Crystal & Symmetry & System & Theory & Remark & Result \\
\hline
Mo$_3$P in contact with AlN(000$\bar{1}$) & - & - & ML-r2SCAN with HSE06 band edges & this method failed a lab check & Φ$_{Bn}$ 2.40 eV \\
GaAs/AlAsP (50% P), strained to In$_{0.375}$Al$_{0.625}$As$_{0.375}$P$_{0.625}$ (110) & - & - & ML-HSE06 with spin–orbit coupling & this method failed a lab check & conduction band lineup (AlAs$_{0.5}$P$_{0.5}$ measured from GaAs) 0.02 eV \\
amorphous Mo–Ta–Ti (73 at.% Mo, 16 at.% Ta and 11 at.% Ti) & - & - & ML-r²SCAN & a learned potential made the glass & ρ 10.49 g/cm^3 \\
Ba$_3$Ca$_3$La$_2$As$_6$ & P2$_1$3 & - & ML-r²SCAN & - & hole effective mass m$_p$* 0.67 m₀ \\
Hf$_3$AgNi$_2$Sc$_2$Ge$_4$ & Cmm2 & - & ML-r²SCAN & - & shear modulus G 74 GPa \\
cobalt oxyfluoride & P2/m & (010) surface plane, from the bulk band edges & ML-r²SCAN & - & IP 7.38 eV \\
FePt2Cu & Pmma & - & ML-PBEsol with spin–orbit coupling & - & resistivity ρ at 300 K 7.5 μΩ·cm \\
GeSbS & C2/m & (20$\bar{1}$) surface plane & ML-r2SCAN+rVV10 & - & WF 4.74 eV \\
BaGeF$_6$(10$\bar{1}$0) (R$\bar{3}$m)/BaS(100) (Fm$\bar{3}$m) & - & - & ML-r2SCAN+rVV10 with HSE06 band edges & - & valence band lineup (BaGeF$_6$ measured from BaS) -5.44 eV \\
CdMgTeSe & R3m & (11-20) surface, from the bulk band edges & ML-HSE06 & - & IP 5.68 eV \\
Zn$_3$BN$_3$ & R3c & - & ML-r²SCAN & - & shear modulus G 47.3 GPa \\
Mg$_2$ScO$_3$Br & P2$_1$2$_1$2 & - & ML-r²SCAN & - & low-frequency dielectric constant 12.8 \\
amorphous AlSiTiLaO$_x$ (Al:Si:Ti:La = 59:29:7:5) & - & - & ML-r2SCAN+rVV10 & a learned potential made the glass & Young's modulus 111 GPa \\
amorphous Co–Nb–B (76 at.% Co, 1 at.% Nb and 23 at.% B) & - & - & ML-r²SCAN & a learned potential made the glass; the modulus is about 15% above a fully relaxed glass's & Young's modulus 186 GPa \\
CaZnAsW$_2$O$_2$F$_9$ & P$\bar{1}$ & Zn-on-Ca antisite defect, in the growth that favours it most & ML-r2SCAN with HSE06 band edges & further charges may be stable & E$_{form}$ (E$_F$ at midgap) 0.64 eV \\
SiGe (40.625% Ge)/SiSn (6.25% Sn), strained to Si$_{0.75}$Ge$_{0.25}$ (001) & - & - & ML-HSE06 with spin–orbit coupling & this method failed a lab check & conduction band lineup (Si$_{0.9375}$Sn$_{0.0625}$ measured from Si$_{0.59375}$Ge$_{0.40625}$) -0.17 eV \\